## tetragonal WY4O5 in I-4
ML-r2SCAN+U+rVV10 results
theoretical density: 6.70 g/cc

## hexagonal Mg9Sr3N8 in P6_3/m
ML-DFT-r2SCAN results
theoretical density: 3.46 g/cc